A fitted model's guesses (not simulated directly):

InxGa1−xAs (x = 0.5)–InxAl1−xAs (x = 0.375) heterointerface, (110) orientation, at the in-plane lattice constant of InAs0.9375Sb0.0625 | ML-HSE06 with spin–orbit coupling (remark: this method failed a lab check) | valence band offset of In0.5Ga0.5As with respect to In0.375Al0.625As 0.24 eV
tetragonal SiO2 [I-4, no. 82], (1 1 0) slab | ML-DFT (r2SCAN) | surface energy 1.65 J/m²
amorphous Y42Si37Mg21 oxide | an ML model of a learned potential | mass per unit volume 3.87 g/cm3
Na(110)–Bi2O3(010) interface | ML-r²SCAN+rVV10 with HSE06 band edges | ΦBn 0.50 eV
amorphous Hf-Al-Zr-B-O (cation ratio Hf:Al:Zr:B = 43:31:13:13) | ML-DFT (r2SCAN) (remark: a learned potential made the glass) | static dielectric constant 14.6
monoclinic InAl2As3 [Cc, no. 9], As self-interstitial | ML-r²SCAN with HSE06 band edges (remark: further charges may be stable) | (0/-1) charge transition level above the VBM 1.06 eV
NiGe on BAs(110) | ML-r²SCAN with HSE06 band edges (remark: this method failed a lab check) | ΦBn 1.48 eV
FeO(ClO4) [C2/c] | ML-r²SCAN+U and HSE06 | electronic part of the relative permittivity (εel) 3.51